ML estimates for known or invented materials:

1. tetragonal Ti2IrMgC (space group P4/mmm): ML-r2SCAN shear modulus G 97 GPa